Estimates for ideal, clean interfaces

Within estimated r2SCAN+rVV10, a film of rock-salt NbN (100) on Ta2C (01-11) is found to have a work of separation of 3.18 J m-2.
the W2C (111) (ζ-Fe2N structure)–Be (0001) interface was studied in estimated r2SCAN+rVV10 (remark: this method has passed no lab check, and failed one on pairs that react), where its work of separation equals 3.17 J m-2.
a film of Sr3Sn2O7 (100) on Bi2In4S9 (001) was studied in estimated r2SCAN+rVV10, where its work of separation equals 0.66 J m-2.
a film of Au (100) on hexagonal CdSe (10-10) was studied in estimated r2SCAN+rVV10 (remark: this method failed a lab check: work of separation), where its work of separation equals 1 J m-2.
Pm-3m MgPd(100) on Fm-3m HfB12(111) was studied in estimated r2SCAN+rVV10, where its work of separation equals 3.55 J m-2.
a film of Cu2ZnGeS4 (001) on KF (100) was studied in estimated r2SCAN+rVV10, where its work of separation equals 0.42 J m-2.
Within estimated r2SCAN+rVV10, a film of NbTe4 (100) on MgCN2 (01-12) (remark: this method failed a lab check: work of separation) is found to have a work of separation of 0.27 J m-2.
a film of TmNiSb (110) on Si (110) was studied in estimated r2SCAN+rVV10, where its work of separation equals 2.27 J m-2.
Within estimated r2SCAN+rVV10, a film of HfTe5 (010) on AlTi4N3 (0001) is found to have a work of separation of 2.14 J m-2.
a film of TaSe3 (10-1) on Hf5Ge3 (0001) was studied in estimated r2SCAN+rVV10, where its work of separation equals 2.46 J m-2.
a film of Sc5Ge3 (10-10) on Ga (100) was studied in estimated r2SCAN+rVV10, where its work of separation equals 2.37 J m-2.
Within estimated r2SCAN+rVV10, a film of Nb5N6 (0001) on SnS (100) (remark: this method failed a lab check: work of separation) is found to have a work of separation of 1.75 J m-2.
Within estimated r2SCAN+rVV10, a film of LaP (100) on cubic C (110) is found to have a work of separation of 1.86 J m-2.
Within estimated r2SCAN+rVV10, a film of TaO2 (110) on GdNbO4 (010) (remark: this method failed a lab check: work of separation) is found to have a work of separation of 1.56 J m-2.
Within estimated r2SCAN+rVV10, a film of Co2MnGe (100) on RuO2 (100) is found to have a work of separation of 3.38 J m-2.
a film of Co2MnSi (110) on RbSmO2 (10-14) was studied in estimated r2SCAN+rVV10 (remark: this method failed a lab check: work of separation), where its work of separation equals 1.03 J m-2.
a film of PrPt2 (110) on CaTiO3 (010) was studied in estimated r2SCAN+rVV10 (remark: this method failed a lab check: work of separation), where its work of separation equals 2.27 J m-2.
Within estimated r2SCAN+rVV10, a film of PrHg (100) on cubic TaN (100) is found to have a work of separation of 2.06 J m-2.
a film of Pd7Se2 (001) on Gd3GaO6 (110) was studied in estimated r2SCAN+rVV10 (remark: this method failed a lab check: work of separation), where its work of separation equals 1.22 J m-2.
Pnma Bi2S3(100) on R-3m LaCuO2(01-12) was studied in estimated r2SCAN+rVV10, where its work of separation equals 0.48 J m-2.
Within estimated r2SCAN+rVV10, a film of Pt3Si (10-1) on ZnAl2O4 (110) (remark: this method failed a lab check: work of separation) is found to have a work of separation of 1.51 J m-2.
Pm-3m VTc(100) on I41md NbP(101) was studied in estimated r2SCAN+rVV10, where its work of separation equals 4.74 J m-2.
a film of YSi (001) on YGe (001) was studied in estimated r2SCAN+rVV10, where its work of separation equals 2.69 J m-2.
Within estimated r2SCAN+rVV10, a film of Re (0001) on NbSb2 (10-1) is found to have a work of separation of 2.35 J m-2.